In addition, the ML-estimated heat of formation of NpTe2 is -1.19 eV/at..